formula; space group; theory; absorption of a small sphere in water (700 to 1350 nm) [μm²/μm³]
LaNSn2; P2_1/m; ML-r2SCAN; 5.2
SrZnGe; P6_3/mmc; ML-r2SCAN; 2.4
Y4Al8AgIr2Au; P-62m; ML-r2SCAN; 5.4
Ta5Al3GeSN4; R-3; ML-r2SCAN; 4.5
Ca2MnGa8; P4/mmm; ML-r2SCAN; 2.8
Y2CuIn3As4; P-4m2; ML-r2SCAN; 5.5
Mn3Cr3B12W2C; P-62m; ML-r2SCAN; 4.2
Pd2Cu3Al2; C2/m; ML-r2SCAN; 3.0
YAl3Ir2; Pm; ML-r2SCAN; 5.8
ScPt4Al3; P4/mmm; ML-r2SCAN; 5.1
Ta3Ge; Pm-3n; ML-r2SCAN; 4.4
Sr8Sm4Fe4Pt3Au; P3m1; ML-r²SCAN+rVV10; 7.4